Formula, Symmetry, System, Method, Remark, Result
CaPt4O8, P42/mnm, -, ML-r²SCAN+U, -, stiffness coefficient c44 44.0 GPa
ordered Mg₀.₇₅Zn₀.₂₅Se, P4̄3m, "iron on the magnesium site, at the allowed chemical potentials that minimize its formation energy", ML-r²SCAN+rVV10 with HSE06 band edges, further charges may be stable, defect formation energy of the +2 charge state for E_F at the valence band edge -0.34 eV